Estimated by a model fitted to DFT

estimated HSE06 run on ferroelectric orthorhombic HfO2, Nb(Hf)–Ta(Hf) center (remark: shallow levels aren't counted) finished: (1+/0) thermodynamic transition level above the valence band edge = 4.31 eV
ML-predicted HSE06 run on wurtzite GaN (P63mc), Li(Ga)–Na(i) center (remark: shallow levels aren't counted) finished: (1+/0) thermodynamic transition level above the valence band edge = 0.1 eV
ML-HSE06 run on monoclinic ZrO2, V(O)–V(O) center (remark: shallow levels aren't counted) finished: (1+/0) thermodynamic transition level above the valence band edge = 4.12 eV
ML-predicted HSE06 run on beta-Ga2O3 (C2/m), Ca(Ga)–V(Ga) center (remark: shallow levels aren't counted) finished: (1+/0) thermodynamic transition level above the valence band edge = 1.33 eV
surrogate HSE06 run on ceria (CeO2), Ga(Ce)–Na(Ce) center (remark: shallow levels aren't counted) finished: (0/1-) thermodynamic transition level above the valence band edge = 0.97 eV
estimated HSE06 run on zinc blende Si0.5Ge0.5, Ni(i)–Ni(i) center, ordered arrangement of the alloy atoms (remark: shallow levels aren't counted) finished: (1+/0) thermodynamic transition level above the valence band edge = 0.07 eV
ML-HSE06 run on rutile (TiO2), Fe(Ti)–N(O) center (remark: shallow levels aren't counted) finished: (3+/2-) thermodynamic transition level above the valence band edge = 1.69 eV
ML-HSE06 run on diamond cubic Si (Fd-3m), complex of the vanadium interstitial and the vanadium interstitial (remark: shallow levels aren't counted) finished: (2+/1+) thermodynamic transition level above the valence band edge = 0.42 eV
surrogate HSE06 run on beta-Si3N4, B(Si)–C(N) center (remark: shallow levels aren't counted) finished: (0/1-) thermodynamic transition level above the valence band edge = 2.46 eV
estimated HSE06 run on α-quartz SiO2 (P3221), Br(O)–C(O) center (remark: shallow levels aren't counted) finished: (3+/1+) thermodynamic transition level above the valence band edge = 1.17 eV
ML-predicted HSE06 run on HfZrO4 (Pc), Al on Zr's site next to interstitial Fe, an ordered alloy (remark: shallow levels aren't counted) finished: (1+/0) thermodynamic transition level above the valence band edge = 2.88 eV
ML-estimated HSE06 run on CaF2 (Fm-3m), Sn on Ca's site next to a vacancy of Ca (remark: shallow levels aren't counted) finished: (3-/4-) thermodynamic transition level above the valence band edge = 9.07 eV
ML-estimated HSE06 run on zinc blende GaAs, Fe(Ga)–V(Ga) center (remark: shallow levels aren't counted) finished: (1+/0) thermodynamic transition level above the valence band edge = 0.07 eV
ML-HSE06 run on 4H-SiC, Mg(Si)–K(i) center (remark: shallow levels aren't counted) finished: (1+/0) thermodynamic transition level above the valence band edge = 0.33 eV
ML-estimated HSE06 run on Ge-I, Re(Ge)–Cl(i) center (remark: shallow levels aren't counted) finished: (2+/1+) thermodynamic transition level above the valence band edge = 0.36 eV
ML-estimated HSE06 run on rutile GeO2 (P42/mnm), Se on O's site next to interstitial Na (remark: shallow levels aren't counted) finished: (2+/1+) thermodynamic transition level above the valence band edge = 0.62 eV